At the ML-HSE06 level, PbVO3(OH) in P21/m shows a heat of formation of -1.80 eV per atom.
At the ML-r2SCAN level, orthorhombic MgSeO4 in Cmcm shows a heat of formation of -1.56 eV per atom.